Machine-learning estimates for known or invented materials:

crystalline Ti₃Zn/a-ZrO₂ interface, with 7 O/nm² at the interface by ML-DFT-r2SCAN (remark: a learned potential made the glass) -> ideal work of separation with unrelaxed surfaces 3.80 J/m2
InSe monolayer/ZrSiSe by ML-r²SCAN+rVV10 -> work of separation without relaxation 0.28 J/m2
Rb₃GaP₂ in Ibam by ML-r²SCAN+rVV10 -> predicted VBM–CBM gap 1.11 eV
Ce₃CuNi₃MoN₅ in Amm2 by ML-DFT-HSE06 -> predicted VBM–CBM gap 0.00 eV
Ca₂LaAl₃Sn₂O₁₂ in P1̄ by ML-r²SCAN+rVV10 -> hole effective mass 3.4 m_e
PbO in P4/nmm, K on Pb's site by ML-DFT-HSE06 (remark: further charges may be stable) -> (+1/0) charge transition level above the VBM 0.01 eV
ScSn₃ in Cmcm by ML-DFT-r2SCAN -> average linear thermal expansivity at T = 300 K 15.9 ppm/°C
SrLa3Ag8 in P6/mmm by ML-DFT-r2SCAN -> predicted VBM–CBM gap 0.00 eV
Na4SiS4 in P-421c, (201) surface by ML-DFT-r2SCAN -> γ_surf 0.37 J/m2
Ra3In2O5Te in P4/mmm by ML-DFT-HSE06 -> high-frequency relative permittivity 4.96
KBCl₄ in P4₂/nmc by ML-DFT-r2SCAN -> static dielectric constant 4.65
Ag₃In(118) in I4/mmm by ML-DFT-r2SCAN -> work function φ 4.29 eV
CdGeP2 in I-42d, As on Cd's site by ML-r²SCAN with HSE06 band edges (remark: further charges may be stable) -> (+1/0) charge transition level above the VBM 1.13 eV
P63/mmc Sr(0001) on Fm-3m TiC(100) by ML-r²SCAN+rVV10 (remark: this method failed a lab check) -> work of interfacial separation 1.52 J/m2
Co(0001) in contact with CuAl2-structured Ni₂B(112) by ML-r²SCAN+rVV10 (remark: this method failed a lab check) -> work of separation (WoS) 4.27 J/m2
K2GeOS2 in Cmc21, at 300 K by ML-DFT-r2SCAN -> monoisotopic lattice thermal conductivity 1.14 W/m·K